Estimates for ideal, clean interfaces

crystal  theory  remark  work of separation [J/m²]
orthorhombic Ni2Si(100) on chalcopyrite MgGeP2(001)  ML-predicted r2SCAN+rVV10  this method failed a lab check: work of separation  2.65
L12 TmIn3(111) on rhombohedral RbLaO2(0001)  ML-predicted r2SCAN+rVV10  this method failed a lab check: work of separation  0.33
rhombohedral NaBiO3(0001) on rhombohedral ZnPtF6(01-12)  ML-predicted r2SCAN+rVV10  -  0.41
orthorhombic Na2PtO2(011) on orthorhombic NdBO3(100)  ML-predicted r2SCAN+rVV10  -  0.72
Imma BaAg2(112) on P-6m2 NbN(10-10)  ML-predicted r2SCAN+rVV10  -  1.63
cubic Mo3Ga(110) on face-centered cubic Au(100)  ML-predicted r2SCAN+rVV10  -  3.61
tetragonal Cr5B3(101) on tetragonal TiAl3(001)  ML-predicted r2SCAN+rVV10  -  4.98
tetragonal Pt3Ge(211) on hexagonal Ta2GaC(0001)  ML-predicted r2SCAN+rVV10  -  5.16
hexagonal MoC(11-20) on orthorhombic HfSi(210)  ML-predicted r2SCAN+rVV10  -  3.69
P21/m ZrTe3(001) on R-3m PdCoO2(01-15)  ML-predicted r2SCAN+rVV10  -  1.29
Pm-3m SrZrO3(100) on Pnnm FeAs2(101)  ML-predicted r2SCAN+rVV10  -  1.3
Pm-3m FeRh(100) on C2/c Cu6Sn5(001)  ML-predicted r2SCAN+rVV10  -  3.16
orthorhombic Bi2TeO6(010) on tetragonal SnO(001)  ML-predicted r2SCAN+rVV10  -  1.39
monoclinic CoGe(110) on cubic TiN(100)  ML-predicted r2SCAN+rVV10  -  2.43
Fe2P-type Pd2Si(0001) on tetragonal Sn(100)  ML-predicted r2SCAN+rVV10  -  2.07
P-3m1 Co2AlSi2(0001) on P4/mbm Nb3Si2(100)  ML-predicted r2SCAN+rVV10  -  3.63
R-3m RbHoS2(11-20) on I4/mmm Dy2O2Te(101)  ML-predicted r2SCAN+rVV10  -  0.85
cubic LaPt2(100) on orthorhombic Ru2Si(001)  ML-predicted r2SCAN+rVV10  -  3.11
I-42d CuGaSe2(101) on P63/mmc InGaO3(11-20)  ML-predicted r2SCAN+rVV10  -  1.07
Cmc21 Gd3GaO6(110) on C2/c SrSiO3(100)  ML-predicted r2SCAN+rVV10  -  1.43
cubic Cu3Au(100) on monoclinic Cu2SiS3(010)  ML-predicted r2SCAN+rVV10  this method failed a lab check: work of separation  1.72
rhombohedral LaAlO3(01-12) on cubic Mg2Ge(111)  ML-predicted r2SCAN+rVV10  -  1.18
tetragonal MnIr(112) on monoclinic Cu2SiSe3(010)  ML-predicted r2SCAN+rVV10  this method failed a lab check: work of separation  2.39
Mn5Si3-type Y5Si3(10-10) on trigonal Ti3O(10-11)  ML-predicted r2SCAN+rVV10  -  3.06